Formula; Symmetry; System; Functional; Remark; Result
Ti2Pt2SnSi; No. 6; Nb-on-Si substitution (NbSi); ML-r2SCAN with HSE06 band edges; further charges may be stable; transition level below conduction band (+1/0) 0.49 eV
melt-quenched amorphous SiO2-SnO2-Al2O3-CaO (32.3 mol% SnO2, 7.5 mol% Al2O3 and 4.3 mol% CaO, balance SiO2); -; -; ML-r2SCAN with HSE06's shift; "a learned potential made the glass; this method failed a lab check"; refractive index at 633 nm 1.664
Y2CuGaSe5; No. 36; -; ML-r2SCAN+rVV10; -; electron mass (along c) 0.40 m_e
RaHfSe3; Pnma; -; ML-r2SCAN+rVV10; -; transverse sound speed 1.98 km/s
Fe2GaIn; No. 123; -; ML-r2SCAN; -; largest atomic moment 2.79 μB
C12H14CdCl4O2; No. 14; -; ML-r2SCAN; -; r2SCAN gap without the coupling 3.67 eV
CsTa(PO4)2; No. 12; -; ML-r2SCAN; -; highest phonon frequency 1296 cm-1
Li2BaBiH; P4/mmm; -; ML-r2SCAN+rVV10 shifted to the HSE06 gap; -; predicted onset above band gap 0.631 eV
SbH4TcS4; I41/a; -; ML-r2SCAN+rVV10; -; hydrostatic bulk modulus 21 GPa
SbOF3; No. 2; -; ML-r2SCAN+rVV10; -; distance to the next conduction band 1.70 eV
Ti7Pb4Os5Sb4; No. 160; -; ML-r2SCAN; -; cohesive energy 5.11 eV/atom
KLiMg11O10F4; P-3m1; -; ML-r2SCAN; -; cohesive energy 5.02 eV/atom
In2Cu3SnS6; C2/m; -; ML-r2SCAN; -; permittivity at 633 nm (ε2) 3.8
Al5C3P; No. 186; -; ML-r2SCAN; -; distance to the next valence band 0.000 eV
ZnIn2Te2S2; No. 1; -; ML-r2SCAN with spin–orbit coupling; -; valence spin splitting coefficient α 0.4355 eV Å
PbHgCl2; R-3m; -; ML-r2SCAN with spin–orbit coupling; -; r2SCAN gap with the coupling 1.56 eV
Ti4Fe4Ge7; I4/mmm; -; ML-r2SCAN; -; magnetisation 0.001 T
CSiI; No. 59; -; ML-r2SCAN+U+rVV10 and HSE06; -; electronic polarisability 10.5 Å³ per formula unit
YbErB4Pd2Rh2; No. 99; -; ML-r2SCAN; -; mean sound speed 3.17 km/s
SnAs2O7; No. 14; -; ML-r2SCAN; -; net magnetic moment 0.000 μB per atom
Mn6Al2InGaAs8; No. 6; -; ML-r2SCAN; -; reflectance below the gap 0.311
Sr3P14; No. 14; (110) surface plane; ML-r2SCAN+rVV10; -; tensile surface stress averaged over directions 0.19 N/m
Na2NiCr2Se6; No. 12; -; ML-r2SCAN; -; vibrational free energy (100 K) 24.7 meV/atom
Ta2Al2FeIr2Ru; C2; -; ML-r2SCAN; -; largest shear thickness coupling k2 0.8 %